Estimates, from a fitted model

# ML-estimated modulus of elasticity [gigapascals]; ML-estimated Debye temperature [K]; ML-estimated bulk modulus [gigapascals]; ML-estimated heat of formation [eV/at.]; ML-estimated volume per atom [Å³]
LaNiB2 is 170 436 130 -0.50 13.90
La3Cu2B2N3 is 160 351 130 -1.08 14.98
Ti3Si0.2Ge0.8C2 is 320 729 180 -0.90 12.21
SrLa4PtPb8O17 is 76 242 62 -2.07 17.39
H2Ir8C9N is 170 292 180 0.19 11.60
TiLaCN is 200 469 140 -1.23 14.67
Ta0.95W0.05 is 200 265 210 -0.01 17.96
GdAg9Sb4 is 58 174 75 -0.17 20.8
Al0.8V0.0528Co6.32W0.8272 is 260 454 210 -0.09 11.56
TiC0.28N0.72 is 470 928 290 -1.61 9.78
Co4SiBV6 is 300 553 240 -0.41 11.66
LiYGe is 120 393 64 -0.78 20.2
Co0.46Fe0.54Ge is 190 390 150 -0.16 13.11
Cr3O2 is 210 508 170 -1.42 10.56
P2Ti is 240 641 150 -0.88 14.40
Ti0.44Nb0.56B2 is 579 985 270 -0.92 8.77
V8Zr2In9As is 170 353 120 -0.25 18.09
Ta1.75Mn1.25 is 260 323 210 -0.12 15.22
Mn0.97Ni0.03CoGe is 160 379 120 -0.26 12.97
LaCo0.94Ni0.06O3 is 170 408 150 -2.57 11.16
orthorhombic Yb2Al (Pnma) is 51 184 37 -0.31 28.6
ZrGe0.2Ti0.8O4 is 210 576 190 -3.38 11.00
Ba2Tl is 21 117 18 -0.41 44.7
Ta0.7Ti0.3C is 527 661 320 -0.85 10.74
Sm2Hf2O7 is 240 459 180 -3.84 13.51
hexagonal Mn3.102Fe0.198Sn (P63/mmc) is 120 307 73 -0.06 15.23
Ce3Dy3Be2Te2Se9 is 72 225 57 -1.81 25.5
MgTiPd2Bi2 is 90 215 90 -0.51 21.1
TbSbO4 is 170 422 160 -2.68 12.89
Sb2Mn is 80 246 49 -0.13 22.7
La11Mg6Si4 is 62 222 45 -0.44 29.5
monoclinic BBiH9N3 (P21/c) is 22 247 15 -0.25 11.00